These calculated values have been blurred a little, so none is exact.

The GB segregation energy E_seg per defect obtained with approximate LDA (Quantum ESPRESSO, on a learned potential's structure, mesh ang: 31) for a Σ5(210) grain boundary in Mo with S in hole 2 is about -2.56 eV.
Our approximate hybrid DFT (HSE06) estimate of the metastable trap level E_t − E_v (2-/3-) for Sr on Hf's site next to Y on Hf's site in HfZrO4 (Pc, an ordered alloy) is about 0.92 eV.
For Be on Al's site next to Mg on Al's site in wurtzite AlN (P63mc), the approximate hybrid DFT (HSE06) E_bind ((Be_Al-Mg_Al) (q = +1) formed from Be_Al (q = 0) + Mg_Al (q = 0) + h⁺, positive if bound) is -0.04 eV.
Within the approximate LDA (VASP, on a learned potential's structure) approximation, the GB segregation energy E_seg per defect for a Σ7(123) grain boundary in Mo with a vacancy at the compressed site (2× supercell) takes the value about -2.03 eV.
The approximate HSE06+SOC result for the E_c(AlP0.9375Sb0.0625) - E_c(GaAs0.0625P0.9375) of the GaAs0.0625P0.9375/AlP0.9375Sb0.0625 heterojunction, coherently strained to (110)-oriented GaP is -0.5 eV.
Going by approximate r²SCAN (VASP, on a learned potential's structure, cutoff ev: 450, mesh ang: 32, semicore: True), the GB segregation energy E_seg per defect for the Ru (10-15) GB + C interstitial (site #2) should be -1.39 eV.
Modelling diffusion of S-site N via S vacancies in bulk 2H-tungsten disulphide (1- charge state) with approximate hybrid DFT (HSE06), one finds that the maximum saddle-point energy of jumps in which the solute moves is 3.5 eV.
Evaluating the 3D migration barrier for diffusion of Si-site As via Si vacancies in diamond-cubic elemental silicon (1- charge state, unpaired electrons: 2) (remark: If the spin changes on the way, to 0 unpaired electrons, the barrier in r2SCAN could be as low as 1.15 eV; If the spin changes on the way, to 0 unpaired electrons, the barrier in HSE06 could be as low as 1.19 eV) with approximate DFT (r2SCAN) gives 1.47 eV.
For reference, the approximate DFT (r2SCAN) E(impurity at interface) − E(impurity in bulk Ge) for bismuth occupying Ge or Si lattice sites at the interface of germanium on (110)-oriented silicon (0.8×10¹⁴ per cm²) is about 0.01 eV.
The approximate hybrid DFT (HSE06) prediction for the E_bind (neutral pair from neutral constituents, positive if bound) of C on O's site next to Mo on In's site in bixbyite In2O3 (Ia-3) (remark: a level of C_O–Mo_In may be missing) is 2.00 eV.
The approximate hybrid DFT (HSE06) 3D migration barrier for diffusion of Si-site Sn via Si vacancies in diamond-cubic elemental silicon (1- charge state, unpaired electrons: 1) is 1.3 eV.
For reference, the approximate r²SCAN+rVV10 work of separation for C2/c Ba2ZnO3(001) on P4mm PbTiO3(100) is about 2.02 J/m².
Result for WTeSe on HfSe2, approximate r²SCAN+rVV10 with HSE06 band edges level, E_c(WTeSe) - E_c(HfSe2): 0.58 eV.
Approximate HSE06+SOC bulk-to-site segregation energy for silicon contacted by amorphous Ni0.50Si0.50 (sample 4) with Sn in place of Si at site 1 of plane 2 (4 neighboring Si atoms): 0.04 eV.
For a system consisting of the complex formed by an Al atom occupying a Ge lattice site and a N atom occupying an O lattice site (Al_Ge–N_O) in argutite (germanium oxide), the approximate DFT (r2SCAN) ΔE relative to the closest pair (lowest found, q = -2, d = 4.33 Å) is about -0.68 eV.
Question: For B substituting for Al or Ga at the AlAs/GaAs(001) interface (1.56×10¹⁴ per cm²), what is the segregation energy E_seg from the GaAs interior in approximate DFT (r2SCAN)? Answer: about 0.06 eV.
The metastable trap level E_t − E_v (0/1-) obtained with approximate DFT (r2SCAN) for the complex formed by an Al atom occupying a Hf lattice site and a La atom occupying a Hf lattice site (Al_Hf–La_Hf) in ordered Hf0.5Zr0.5O2 (Pc, an ordered alloy) (remark: the host may rearrange around Al_Hf–La_Hf(0)) is 0.97 eV.
The table lists the approximate r²SCAN+rVV10 work of separation for Zr(0001) on BaF2(111) (fluorite structure) (remark: this method failed a lab check: a work of adhesion's change between two substrates) as 0.73 J/m².
